Learned estimates of DFT results for real and hypothetical materials (not simulated directly):

Crystal & Space group & Case & Functional & Remark & Result \\
\hline
BiCs4NbO3Rb & Pnnm, orthorhombic & - & ML-r2SCAN+rVV10 & - & enthalpy of formation -1.6 eV per atom \\
amorphous Y59Ga41 oxide & - & - & ML-r2SCAN+rVV10 & a learned potential made the glass & modulus of elasticity 110 GPa \\
chalcopyrite BeP2Sn & - & Sn_P center & ML-r2SCAN with HSE06 band edges & further charges may be stable & (+1/0) CTL above the VBM 0.3 eV \\
GaGe4Hf9 & I4/mcm, tetragonal & - & ML-DFT (r2SCAN) & - & enthalpy of formation -0.7 eV per atom \\
glassy Zr32Si1.3O66.7 & - & - & ML-r2SCAN+rVV10 & a learned potential made the glass & material density 5.4 g/cm³ \\
YSe on CdZnTe2(110) & - & - & ML-DFT (r2SCAN) & - & interface energy -0.3 J m-2 \\
H10C8SN4O4 & P-1 & - & ML-hybrid DFT (HSE06) & - & estimated band gap E_g 3.4 eV \\
CdP4Si2Zn & I-4, tetragonal & Li_Cd center, growth conditions most conducive to defect formation & ML-r2SCAN with HSE06 band edges & further charges may be stable & formation energy (E_F = E_g/2) 0.2 eV \\
PdSn4/Si (110) contact, with interfacial W & - & - & ML-DFT (r2SCAN) & - & interface energy 0.9 J m-2 \\
ordered Rb1.5K0.5S(110) surface & P-4m2, tetragonal & from the bulk band edges & ML-hybrid DFT (HSE06) & - & ionization energy 3.8 eV \\
Ba3Ga2InO8 & C2/m, monoclinic & neutral V_Ga center, Ga-rich regime & ML-r2SCAN+rVV10 & - & E_form 6.8 eV \\
MnO & C2/c, monoclinic & Mg_Mn center & ML-r2SCAN with HSE06 band edges & further charges may be stable & (0/-1) CTL above the VBM 2.7 eV \\
Br12GaK2W & Pc, monoclinic & - & ML-DFT (r2SCAN) & - & ε_elec from r2SCAN 4.5 \\
AlAs1−xPx (x = 0.25)–In0.625Al0.375As0.8125Sb0.1875 heterointerface, (110) orientation, at the in-plane lattice constant of GaAs & - & - & ML-HSE06+SOC & this method failed a lab check & barrier height for electrons going from the first layer to the second layer -0.2 eV \\
SrAgVO4 & P21/m & (101) surface, from the bulk band edges & ML-hybrid DFT (HSE06) & - & ionization energy 6.8 eV \\
BaSnF6 (11-20) (R-3) contacted by TiRu (100) (Pm-3m) & - & - & ML-r2SCAN+rVV10 with HSE06 band edges & this method failed a lab check & Φ_Bn 0.6 eV \\
Mo8Nb12Pd3Zn & Pn-3, cubic & - & ML-DFT (r2SCAN) & - & enthalpy of formation -0.1 eV per atom \\
Mn3Nd2O9 & C2/m, monoclinic & - & ML-DFT (r2SCAN) & 4f levels left out & estimated band gap E_g 1.2 eV \\
Ba2BeO6Os(101) surface & I4/mmm, tetragonal & - & ML-DFT (r2SCAN) & - & E_vac − E_F 3.4 eV \\
Ba2Ga3O8Y & P4/mmm, tetragonal & neutral V_Ga center, Ga-rich regime & ML-r2SCAN+U & - & E_form 7.3 eV \\
glassy SbTeSe (atomic ratio Sb:Te:Se = 33:57:10) & - & - & ML-r2SCAN+rVV10 & a learned potential made the glass & energy of formation 0.0 eV per atom \\
O2Sr & C2/c, monoclinic & V_O center & ML-r2SCAN with HSE06 band edges & further charges may be stable & (0/-1) CTL above the VBM 2.4 eV \\
ScOsH5 & Cmcm & - & ML-DFT (r2SCAN) & - & ion-clamped dielectric constant 9 \\
melt-quenched amorphous TiSb (atomic ratio Ti:Sb = 74:26) & - & - & ML-r2SCAN with HSE06's shift & a learned potential made the glass; this method failed a lab check & estimated optical band gap (Tauc) 2.7 eV \\
largely disordered CaW on amorphous HfO2 & - & - & ML-DFT (r2SCAN) & a learned potential made the glass; this method failed a lab check & metal gate effective work function 3.3 eV \\
Al2LiY3 & P-3m1, trigonal & - & ML-DFT (r2SCAN) & - & ħω_p 1.9 eV \\
Mg/ZnTe (001) contact & - & - & ML-r2SCAN with HSE06 band edges & this method failed a lab check & Φ_Bn 0.8 eV \\
AlRb3Te3 & C2/m, monoclinic & - & ML-r2SCAN+rVV10 & - & conduction-band effective mass 0.5 m_0 \\
single-layer WSe2/TiC (100) & - & - & ML-r2SCAN+rVV10 & - & work of adhesion W_adh for rigid separation 0.4 J m-2 \\
glassy SnAsSbSe (atomic ratio Sn:As:Sb:Se = 24:9:18:49) & - & - & ML-r2SCAN+rVV10 & a learned potential made the glass & energy of formation -0.2 eV per atom \\
Si3Y7 & Cmme, orthorhombic & - & ML-DFT (r2SCAN) & - & enthalpy of formation -0.6 eV per atom \\
Be2GaSbTe2(2-1-11) surface & P31m, trigonal & - & ML-r2SCAN+rVV10 & - & ionization energy 5.1 eV \\